crystal  space group  system  theory  surface energy [J/m2]
Au1 Se32 Te7  P1, no. 1  (112) face  ML-r2SCAN+rVV10  0.22
Ag2 As1 Bi1 Sr2  Pmmn, no. 59  (110) face  ML-r2SCAN+rVV10  0.78